Surrogate-model predictions

Formula & Method & Remark & Work of separation W_sep [J m⁻²] \\
\hline
SrGeTeO₆(112̄2) on a MgTe(101̄0) substrate & ML-predicted r2SCAN+rVV10 & - & 1.01 \\
interface between Cu₃Au(111) and ZrN(001) & ML-predicted r2SCAN+rVV10 & this method has passed no lab check, and failed one on pairs that react & 2.3 \\
Fm-3m NdSb(100) on P2/c ScNbO4(010) & ML-predicted r2SCAN+rVV10 & this method failed a lab check: work of separation & 0.67 \\
TiSi₂(010) [Cmcm] on a ScVO₄(101) substrate & ML-predicted r2SCAN+rVV10 & this method failed a lab check: work of separation & 1.86 \\
Ti₂InN(0001) on a Rb₂PtS₂(011) substrate & ML-predicted r2SCAN+rVV10 & this method failed a lab check: work of separation & 1.97 \\
Sn(100) on a cubic ZrO₂(110) substrate & ML-predicted r2SCAN+rVV10 & this method failed a lab check: work of separation & 0.63 \\
interface between CuPd(110) and NiSi(111) & ML-predicted r2SCAN+rVV10 & this method has passed no lab check, and failed one on pairs that react & 3.54 \\
GaAs(110) on a Rb₂O(110) substrate & ML-predicted r2SCAN+rVV10 & - & 0.48 \\
Ca(001) on N-ended TaN(10−12) (tungsten carbide structure) & ML-predicted r2SCAN+rVV10 & this method has passed no lab check, and failed one on pairs that react & 2.78 \\
CdF₂(111) on a LaNbO₄(110) substrate & ML-predicted r2SCAN+rVV10 & - & 0.99 \\
Im-3m Li(111) on P63/mmc Dy(0001) & ML-predicted r2SCAN+rVV10 & - & 1.39 \\
Mo₃Al₂C(100) on a Pd₃Sn(111) substrate & ML-predicted r2SCAN+rVV10 & - & 3.24 \\